Machine-learning estimates, not calculations

We ran ML-r2SCAN+rVV10 on HfC(100) (Fm-3m) grown on SrZnF4(001) (I41/a) (remark: this method failed a lab check: work of separation) and found that its interface separation energy is 1.4 J m⁻².
When La(0001) (P63/mmc) grown on HfSe2(0001) (P-3m1) is calculated with ML-r2SCAN+rVV10 (remark: this method failed a lab check: work of separation), the interface separation energy is 1.9 J m⁻².
When Fm-3m Ag(110) on Fd-3m Ge(111) is calculated with ML-r2SCAN+rVV10 (remark: this method failed a lab check: work of separation), the interface separation energy is 1.8 J m⁻².
We ran ML-r2SCAN+rVV10 on HfN(100) (Fm-3m) grown on ErMg(111) (Pm-3m) and found that its interface separation energy is 2.1 J m⁻².
We ran ML-r2SCAN+rVV10 on YAg(100) (Pm-3m) grown on Ho2O2Se(01-11) (P-3m1) (remark: this method failed a lab check: work of separation) and found that its interface separation energy is 2.2 J m⁻².
We ran ML-r2SCAN+rVV10 on La2Zr2O7(110) (Fd-3m) grown on BeSe(110) (F-43m) and found that its interface separation energy is 1 J m⁻².
When SiC2N4(100) (Pn-3m) grown on YF3(010) (Pnma) is calculated with ML-r2SCAN+rVV10, the interface separation energy is 0.6 J m⁻².
We ran ML-r2SCAN+rVV10 on Ti2AlN(0001) (P63/mmc) grown on LaS(100) (Fm-3m) and found that its interface separation energy is 2.1 J m⁻².
When Mg(0001) bonded to C-terminated tungsten carbide-structured WC(0001) is calculated with ML-r2SCAN+rVV10 (remark: this method has passed no lab check, and failed one on pairs that react), the work of interfacial separation per unit area is 4.4 J m⁻².
When P63/mmc Hf3Al3C5(0001) on I4/mcm BaTe2(100) is calculated with ML-r2SCAN+rVV10 (remark: this method failed a lab check: work of separation), the interface separation energy is 2 J m⁻².
When MoGe2(001) (Pnma) grown on LiO(0001) (P63/mmc) is calculated with ML-r2SCAN+rVV10 (remark: this method failed a lab check: work of separation), the interface separation energy is 1 J m⁻².
We ran ML-r2SCAN+rVV10 on K3P(10-10) (P63/mmc) grown on LaYO3(110) (Pnma) and found that its interface separation energy is 1 J m⁻².
When Sm(0001) (P63/mmc) grown on Xe(111) (Fm-3m) is calculated with ML-r2SCAN+rVV10 (remark: this method failed a lab check: work of separation), the interface separation energy is 0.4 J m⁻².
We ran ML-r2SCAN+rVV10 on NiO(100) (Fm-3m) grown on Ba2ZnN2(001) (I4/mmm) and found that its interface separation energy is 1 J m⁻².
We ran ML-r2SCAN+rVV10 on B13C2(0001) (R-3m) grown on Na(111) (Im-3m) and found that its interface separation energy is 1.9 J m⁻².
We ran ML-r2SCAN+rVV10 on CoSi2(111) (Fm-3m) grown on MoP(10-11) (P-6m2) and found that its interface separation energy is 3.1 J m⁻².
When P63/mmc Os(0001) on P-62m Pd2Si(11-21) is calculated with ML-r2SCAN+rVV10, the interface separation energy is 4.4 J m⁻².
We ran ML-r2SCAN+rVV10 on Pnma Ir2Si(001) on I4/mmm Sr3Ti2O7(001) (remark: this method failed a lab check: work of separation) and found that its interface separation energy is 1.6 J m⁻².
When IrSi(101) (Pnma) grown on Ta2C(10-10) (P-3m1) is calculated with ML-r2SCAN+rVV10, the interface separation energy is 5.3 J m⁻².
We ran ML-r2SCAN+rVV10 on TiIr3(100) (Pm-3m) grown on GdInO3(10-10) (P63cm) (remark: this method failed a lab check: work of separation) and found that its interface separation energy is 2.7 J m⁻².
When NaBiO3(0001) (R-3) grown on ZnPtF6(01-12) (R-3) is calculated with ML-r2SCAN+rVV10, the interface separation energy is 0.4 J m⁻².
We ran ML-r2SCAN+rVV10 on MoO2(001) (P42/mnm) grown on NaN3(01-12) (R-3m) (remark: this method failed a lab check: work of separation) and found that its interface separation energy is 0.8 J m⁻².
When LiPb(11-20) (R-3m) grown on Zn2PN3(100) (Cmc21) is calculated with ML-r2SCAN+rVV10 (remark: this method failed a lab check: work of separation), the interface separation energy is 1 J m⁻².
We ran ML-r2SCAN+rVV10 on YbSi2(11-21) (P6/mmm) grown on SrMg2N2(10-11) (P-3m1) (remark: this method failed a lab check: work of separation) and found that its interface separation energy is 1 J m⁻².